Surrogate-model predictions

A nearest-neighbor pair of an extra, interstitial Hf atom and a Cu interstitial in monoclinic HfO2 was studied in ML-estimated HSE06, where its energy lowering upon pairing, Cu_i(+1) + Hf_i(+3) → Cu_i–Hf_i(+4) equals -0.2 eV.

The Li_Si-Li_i complex in diamond cubic Si (Fd-3m) was studied in surrogate HSE06, where its binding energy for Li_Si(-1) + Li_i(+1) → Li_Si–Li_i(0) equals 1 eV.

N on O's site next to Si on O's site in monoclinic ZrO2 (P21/c) was studied in ML-HSE06, where its pair binding energy (N_O(-1) + Si_O(+6) → N_O–Si_O(+5)) equals 2.75 eV.

The 1NN complex of substitutional Be on the Si site with the Zn_C substitutional defect in 3C-SiC (F-43m) was studied in estimated HSE06, where its energy released by the reaction Be_Si(-1) + Zn_C(0) → Be_Si–Zn_C(-1) equals 2.23 eV.

Within surrogate HSE06, the F_O-N_i complex in bixbyite Sc2O3 is found to have a binding energy of the neutral pair of 3.29 eV.

The first-neighbour pair formed by a single Be interstitial and the Ge_Al substitutional defect in θ-Al2O3 was studied in surrogate HSE06, where its binding energy (positive if they attract) (between neutral defects) equals 1.35 eV.

Within ML-predicted HSE06, a nearest-neighbor pair of an extra, interstitial Mn atom and Nb in place of one W atom in 2H-WSe2 (P63/mmc) is found to have an energy lowering upon pairing, Nb_W(-1) + Mn_i(+3) → Nb_W–Mn_i(+2) of 1.34 eV.

The 1NN complex of an interstitial Na atom with the Na interstitial in β-Ga2O3 (C2/m) was studied in ML-predicted HSE06, where its association energy for Na_i(+1) + Na_i(+1) → Na_i–Na_i(+2) equals -0.21 eV.